{"formula": "ordered CdTe0.75Se0.25", "sg": "Pmm2, orthorhombic", "case": "Te-site Sn", "xc": "an ML model of the study of a defect (r²SCAN+rVV10, against HSE06's band edges)", "remark": "further charges may be stable", "ΔEf of the defect at midgap under optimal growth conditions for its formation [eV]": 1.9}